Calculated results with some random noise added

When the Al-on-Hf substitution in the first coordination shell of substitutional In on the Hf site in baddeleyite-type HfO2 is calculated with approximate HSE06 (remark: the host may rearrange around Al_Hf–In_Hf(0)), the 0/-2 transition level relative to the CBM (downward) is 4.49 eV.